Machine-learning estimates, not calculations

La2O3 (P-3m1), diffusing I interstitials in the +3 charge state, hexagonal
functional: ML-predicted r2SCAN
migration barrier: 1.54 eV